Output of a DFT surrogate

ML-r2SCAN with spin–orbit coupling run on Ge2SiO6 (P-42_1m, no. 113) finished: k-linear conduction-band spin-splitting coefficient = 0.004 eV Å
ML-r2SCAN meta-GGA run on CaMg7Sn8O24 (100) surface (P2_1, no. 4) finished: azimuthally averaged tensile surface stress = -0.1 N/m
ML-r2SCAN+rVV10 run on Sc2HfPt3SnSb2 (Cmc2_1, no. 36) finished: modulus of elasticity = 153 GPa
ML-r2SCAN meta-GGA run on Pt3CuO6 (Cmmm) finished: R(450 nm) = 36 %
ML-r2SCAN+rVV10 with HSE06 band edges run on rhombohedral Al2O3(0001)/cubic SrSnO3(100) stack, lattice match 2 finished: Ec(Al2O3) - Ec(SrSnO3) = 4.1 eV
ML-r2SCAN+U run on TiTaF7 (10-2) surface (P2_1, no. 4) finished: predicted surface bandgap Eg = 0.8 eV
ML-r2SCAN meta-GGA run on Ti10ZnIn6Rh (P-3m1, no. 164) finished: elastic anisotropy index Aᵁ = 0.6
ML-r2SCAN meta-GGA run on LaIrAl9 (P6_3/mmc, no. 194) finished: elastic tensor component C33 = 178 GPa
ML-r2SCAN meta-GGA run on Ti3Zn2GaPb4O14 (P2_1, no. 4) finished: phonon free energy at 100 K = 53 meV atom⁻¹
ML-r2SCAN meta-GGA run on La4N4Cl5 (C2/m, no. 12) finished: minimum Drude plasma frequency over polarization directions = 0.1 eV
ML-r2SCAN shifted to the HSE06 gap run on RaNa3LuMgF10 (P-1, no. 2) finished: refractive index extrapolated to infinite wavelength = 1.44
ML-r2SCAN meta-GGA run on CaMg2Pd2 (I4/mmm, no. 139) finished: lowest-energy plasmon = 8 eV
ML-r2SCAN meta-GGA run on Ca9Zn15Bi7Ir7Rh2 (R3m, no. 160) finished: total DOS at the Fermi energy = 0.36 per eV per atom
ML-r2SCAN meta-GGA run on Sc8In2Re3Rh (Pmmm, no. 47) finished: product of resistivity and electron mean free path along the most favourable axis = 17 ×10⁻¹⁶ Ω m²
ML-r2SCAN meta-GGA run on Y2MnPt3Ge4 (P-4m2) finished: elastic tensor component C44 = 50 GPa
ML-PBEsol+U run on SnMnO4 (Cmc2_1, no. 36) finished: max. coupling kt² = 0.6 %
ML-HSE06 hybrid DFT run on BaAl4O7 (C2/c, no. 15) finished: R (below Eg) = 0.059
ML-r2SCAN with HSE06 band edges run on Ba2Si5N8 (Pmn2_1, no. 31), Nb at the Si position, in the growth regime where the defect forms most readily (remark: further charges may be stable) finished: formation energy (charge -1, Fermi level at VBM) = 6.1 eV
ML-r2SCAN meta-GGA run on Y3Bi3AsP17 (P31m) finished: cohesive energy of the solid = 3.7 eV/atom
ML-r2SCAN meta-GGA run on Ga5As3Se3 (Pmm2) finished: largest squared electromechanical coupling factor for thickness-shear vibration = 1 %
ML-r2SCAN+rVV10 shifted to the HSE06 gap run on Te16H18IN3O (P-1, no. 2) finished: Abbe number = 5.5
ML-r2SCAN+U run on Sr2RuReO6 (Fm-3m, no. 225) finished: Js = 0.09 T
ML-r2SCAN meta-GGA run on La3Ir3Si (C2/m, no. 12) finished: predicted SOC-corrected band gap = 0.0 eV
ML-r2SCAN meta-GGA run on Co2BSiS4 (Pc, no. 7) finished: highest Γ-point LO phonon wavenumber = 699 cm⁻¹